Neural-network predictions for materials that may not exist.

According to ML-PBE0, Ca₂ScAsSi₂O₁₀ in No. 2 has a magnetic moment per atom of 0.000 μ_B/atom.
At the ML-r²SCAN shifted to the HSE06 gap level, In15IrTaV15O64 in P1 shows an ideal solar cell efficiency for a 0.5 μm thick absorber with direct absorption only of 12.5 %.
According to ML-r²SCAN shifted to the HSE06 gap, RbCu(SeO4)2 in P-1 has an α_direct at λ = 589 nm of 0.0 per μm.
At the ML-r²SCAN level, MgAl₂SeO₆ in No. 15 shows a vibrational free energy F_vib at T = 50 K of 81.6 meV/atom.
At the ML-r²SCAN level, VPd₅Sn₄ intermetallic in No. 123 shows an interband imaginary permittivity ε″ at 5 eV of 8.26.
At the ML-r²SCAN+rVV10 level, amorphous Se₀.₅Sb₀.₃Te₀.₁₅As₀.₀₅ (remark: a learned potential made the glass) shows an average CN of 2.5.
At the ML-r²SCAN+rVV10 level, amorphous silicon boron oxynitride (B/(Si+B) = 0.1, N/(N+O) = 0.4) (remark: a learned potential made the glass) shows a ⟨CN_cation⟩ of 3.87.
At the ML-r²SCAN level, La₂NCl₃ in No. 72 shows an effective longitudinal optical phonon frequency of 37.5 meV.
At the ML-r²SCAN level, LaMgGa2 in Pnma shows a B/G ratio of 1.39.
At the ML-r²SCAN level, ZnAu₂Tl₃Bi₃ intermetallic in No. 189 shows a density of states at the Fermi level of 0.382 per eV per atom.
At the ML-r²SCAN level, Y₆Ag₂Se (yttrium silver selenide) in No. 14 shows a magnetic moment per atom of 0.111 μ_B/atom.
According to ML-r²SCAN, Ag₂AlBS₄ in No. 82 (temp. 300 K) has a volumetric specific heat at constant volume of 1.86 MJ/(m³ K).
According to ML-r²SCAN, Ti₄MnNb₄Mo₄ intermetallic in No. 123 has an interband imaginary permittivity ε″ at 2 eV of 22.1.
According to ML-r²SCAN+rVV10, RbK₄NiAs₂ (rubidium potassium nickel arsenide) in No. 194 has a me* in the ab plane of 1.86 m_0.
At the ML-r²SCAN and r²SCAN+rVV10 level, BaCa3MnCdP4 in Cmc21 shows an ε_ion of 8.0.
At the ML-r²SCAN+rVV10 level, Fr₂ErPCl₁₀ in No. 1 (temp. 300 K) shows a median τ of heat-carrying phonons of 6.6 ps.
At the ML-r²SCAN level, LaCo₂N₃ (lanthanum cobalt nitride) in No. 63 shows a maximum spin moment within an atomic sphere of 1.27 Bohr magnetons.
According to ML-r²SCAN, SbHfPd₂ in No. 166 has a negative of the ratio of the real to the imaginary part of the permittivity at 633 nm of 0.06.
At the ML-r²SCAN level, Cs₂Lu₂SeS₃ in No. 166 shows an effective longitudinal optical phonon frequency of 29.6 meV.
At the ML-r²SCAN+rVV10 with HSE06 band edges level, R-3m Bi(0001) on P4/nmm LaCuOS(102) (remark: this method failed a lab check) shows a p-type barrier height of 0.93 eV.
According to ML-r²SCAN, Mg₄NiZn₃ intermetallic in No. 47 has an imaginary dielectric function ε2(633 nm) of 19.6.
At the ML-r²SCAN+rVV10 level, Ag₂GeSiTe₄ in No. 121 shows an electron effective mass along the c axis of 0.44 m_0.
According to ML-r²SCAN, H₂Mg(CO₃)₂ in No. 166 has a vibrational free energy F_vib at T = 298 K of 132 meV/atom.
According to ML-r²SCAN shifted to the HSE06 gap, ZnCoFe₄O₈ (zinc cobalt iron oxide) in No. 160 has a n(0) of 2.21.
At the ML-r²SCAN+rVV10 with HSE06 band edges level, GaSb(110) (F4̄3m) on top of Si₃N₄(101̄0) (P31c) shows a ΔEc (GaSb relative to Si₃N₄) of -3.58 eV.
According to ML-r²SCAN with HSE06 band edges, the point defect Cl_{O} in Sc₂Sn₂O₇ (scandium tin oxide) in No. 12 (growth conditions most conducive to defect formation) (remark: further charges may be stable) has a formation energy E_f of the defect with charge +1 for a Fermi level at the top of the valence band of -1.71 eV.
At the ML-r²SCAN and r²SCAN+rVV10 level, BiSb₇Se₁₂ in No. 12 shows an ε_ion of 96.
At the ML-r²SCAN level, Nb12AlVZnW in Pm shows a ρλ along the most favorable axis of 11.9 ×10⁻¹⁶ Ω m².
At the ML-r²SCAN level, MnPd₅ intermetallic in No. 189 shows a C11 of 248 GPa.
According to ML-r²SCAN, Mg₅Pt₂Ga₅ intermetallic in No. 12 has an interband imaginary permittivity ε″ at 2 eV of 21.0.
According to ML-r²SCAN, ordered SnAs₀.₈P₀.₂ in No. 139 has a square root of the mean-square Fermi velocity of 13.2 ×10⁵ m/s.
According to ML-r²SCAN, Ti5Ge in Cmmm has a vt of 3.22 km s⁻¹.